Estimates, from a fitted model

# ML-estimated thermal conductivity [W/(m K)]
La2GaSb3 is 2.93
Ca2WO3F4 is 1.99
BaAg2SnSe3.8S0.2 is 0.423
RbPb2Cl5 (I4/mcm) is 0.468
Sr4DyB3O10 (Cm) is 1.51
LuTlTe2 (R-3m) is 1.02
AgB2O5Sc is 3.27
Os5PB2 is 14.9
PrYO3 is 2.38
NaAgSCl2 is 0.52
MgSnF6 is 6.3
CsLaSe2 is 1.46
Sc0.88Yb1.12Si2O7 (C2/m) is 4.79
Zr0.96Sc0.04O1.9901 is 5.6
La1.8Nd0.2O3 is 2.26
CrCu3Se4 is 2.63
anticotunnite Cs2Se is 0.68
KNiP (P4/nmm) is 14.4
Ca4SiAs4 is 1.92
NbTl3S4 is 0.447
Dy2SiTe5 is 0.85
La2Bi2Sn3O12 is 2.00
K2HgS2 is 1.18
Ga5Ni2O18Pb2Pr3 is 2.26